# A fitted model's guesses

Calculations on a single Ni ↔ Ge site swap in Ni2Ge in P-62m, #189 (charge: 0) with ML-r²SCAN yield an antisite pair formation energy (nearby sites) of 1.99 eV.
Calculations on the (01-11) surface plane of KYS2 in R-3m, #166 with ML-r²SCAN yield an ionization potential (IP) of 4.94 eV.
With ML-RPBE, we obtain for the (10-11) surface plane of ReGa5Bi6Sb6 in P-3, #147 a DFT-RPBE adsorption energy E_ads of N of 0.47 eV.
With ML-r²SCAN, we obtain for Hf2CoIrSb2 in Pm a formation energy per atom of -0.85 eV/atom.
Calculations on LaGaO3/PbTiO3 on BaSnO3(001) with an ML model of a dielectric-dependent hybrid + SOC (remark: this method failed a lab check) yield a valence-band edge of LaGaO3 above that of PbTiO3 of -0.94 eV.
Calculations on LaTiO2N in P21, #4 with ML-r2SCAN+U and HSE06 yield an electronic part of the relative permittivity (ε_el) of 6.62.
With ML-r2SCAN+rVV10, we obtain for bilayer AsSiTe (remark: this method failed a lab check) an interfacial work of separation of 0.283 J m-2.
With ML-r²SCAN, we obtain for the (100) surface plane of Zr3TiRu2 in P4mm, #99 a ΔE_F* (r2SCAN) of -2.85 eV.
Calculations on ZrIr15Pt4 in P-3m1, #164 with ML-HSE06 yield a predicted band-gap energy of 0.00 eV.
With an ML model of the study of a defect (r2SCAN, against HSE06's band edges), we obtain for lanthanum substituting for zinc (La_Zn) in LiZn2InTe4 in I-4, #82 (remark: further charges may be stable) a ΔH_f of the defect at E_F = E_VBM + E_g/2 in its most favorable growth limit of 1.81 eV.
With an ML model of a dielectric-dependent hybrid + SOC, we obtain for the junction between AgNbO3 and BiAlxSc1−xO3 (x = 0.25), (001) orientation, at the in-plane lattice constant of BaGeO3 (remark: this method failed a lab check) a valence-band edge of AgNbO3 above that of BiAl0.25Sc0.75O3 of -0.05 eV.
Calculations on the (001) surface plane of K2SmP2S7 in C2, #5 with ML-r2SCAN+rVV10 yield a specific surface energy of 0.23 J m-2.
With ML-TASK, we obtain for MgCuSi2O6 in R-3, #148 a predicted band-gap energy of 1.53 eV.
With ML-r²SCAN, we obtain for amorphous Si0.68B0.24Al0.08O1.408N0.288 (remark: a learned potential made the glass) a total dielectric constant (electronic + ionic) of 4.42.
With ML-r²SCAN, we obtain for Sr4LaSiBH10 in Cmc21 (temperature: 300) an isotopically pure average lattice thermal conductivity at 300 K (r2SCAN, BTE) of 2.70 W/(m K).
Calculations on amorphous SiO2/HfO2 with an oxide layer of 50% Ba and 50% Li with ML-r²SCAN (remark: a learned potential made the glass; this method failed a lab check; the HfO2 is largely crystalline) yield a Vth change of -1.199 V.